Surrogate-model predictions for real and hypothetical materials.

Calculations on the β-AlGaO3/β-Ga2O3 heterojunction, pseudomorphic on β-Al0.5Ga1.5O3(001) with an ML model of a dielectric-dependent hybrid with spin–orbit coupling (remark: this method failed a lab check) yield a valence-band offset (β-AlGaO3 minus β-Ga2O3) of -0.1 eV.
Calculations on Sc5Pb3 on H-terminated diamond(111) with ML-r2SCAN yield an interface energy per unit area of -0.1 J m-2.
Calculations on BaTiO3/Ba0.5Pb0.5SnO3 on PbSnO3(001) with an ML model of a dielectric-dependent hybrid with spin–orbit coupling (remark: this method failed a lab check) yield a conduction-band offset (Ba0.5Pb0.5SnO3 minus BaTiO3) of -0.3 eV.
With ML-r²SCAN+U, we obtain for cubic Ni2NbO5 (Ia-3d) a G-modulus of 52 GPa.
Calculations on MoIr3 on AlSb(110) with ML-r2SCAN yield an interface energy per unit area of 0.7 J m-2.
With ML-r2SCAN, we obtain for cubic NbTcCd4 (F-43m) an estimated band-gap energy of 0.0 eV.
With ML-HSE06, we obtain for monoclinic Li10Eu3Mn5O22 (Pm) an estimated band-gap energy of 1.1 eV.
Calculations on Na2PtO2(001) covered by SrCaGe(100) with ML-r²SCAN+rVV10 with HSE06 band edges yield a valence-band offset (SrCaGe minus Na2PtO2) of 2.2 eV.